Learned estimates of DFT results for real and hypothetical materials (not simulated directly)

Q: What does ML-r2SCAN+U, with HSE06's ε∞ give for FeCrWO6 in P312?
A: The static dielectric constant is 32.4.

Task: estimate the ML-r2SCAN result for CaBi2B2O7 in R32.
Answer: static dielectric constant 21.7

Task: estimate the ML-r2SCAN result for Ho2CuB8O16 in Pbam.
Answer: static dielectric constant 7.1

Q: What does ML-r2SCAN give for K5YbMo4O16 in C2/c?
A: The static dielectric constant is 8.7.

Q: What does ML-r2SCAN+U and HSE06 give for Ba2FePaO6 in P21/c?
A: The static dielectric constant is 28.7.

Task: estimate the ML-r2SCAN result for CdZnAl4O8 in F-43m.
Answer: static dielectric constant 9.4

Task: estimate the ML-r2SCAN and r2SCAN+rVV10 result for Mg3CdS4 in Pmn21.
Answer: static dielectric constant 6.8

Q: What does ML-r2SCAN and HSE06 give for Ca2Ag3TaO6 in C2/m?
A: The static dielectric constant is 10.6.

Q: What does ML-r2SCAN give for Sr3MgNi2F12 in P21?
A: The static dielectric constant is 8.8.

Task: estimate the ML-r2SCAN and HSE06 result for Ba2ScRuO6 in Fm-3m.
Answer: static dielectric constant 28.4

Q: What does ML-r2SCAN and r2SCAN+rVV10 give for NaScAl2Se2S3 in R-3m?
A: The static dielectric constant is 9.1.

Q: What does ML-r2SCAN+U give for HIrO2 in P63/mmc?
A: The static dielectric constant is 10.4.

Task: estimate the ML-r2SCAN result for LaDyO3 (lanthanum dysprosium oxide) in Pnma.
Answer: static dielectric constant 36.1

Q: What does ML-r2SCAN and HSE06 give for NdYO3 in P63/mmc?
A: The static dielectric constant is 19.1.

Task: estimate the ML-r2SCANh result for Cd6Sn3Ge5As4P12 in I-4.
Answer: static dielectric constant 13.8

Q: What does ML-r2SCAN give for GaAlF6 in R-3?
A: The static dielectric constant is 5.28.